Machine-learning estimates, not calculations

polar orthorhombic HfO2, Be_Hf-C_Hf pair / estimated HSE06 / reaction energy gain for Be_Hf(0) + C_Hf(0) → Be_Hf–C_Hf(0) 1.62 eV